According to ML-r2SCAN+rVV10 with HSE06 band edges, monolayer molybdenum diselenide supported on CuZn(110) (remark: this method failed a lab check) has an electron barrier height of 0.58 eV.

At the ML-r2SCAN+rVV10 level, monolayer tin selenide supported on aluminum(110) shows an unrelaxed work of separation W$_{sep}$ of 1.04 J/m².

At the ML-r2SCAN+rVV10 level, NaTlS$_4$I$_2$O$_{16}$ (space group No. 1) shows an estimated E$_g$ of 3.02 eV.

According to ML-r2SCAN+rVV10, NaCaBr$_3$ (space group No. 161) has a total (electronic + ionic) dielectric constant of 6.17.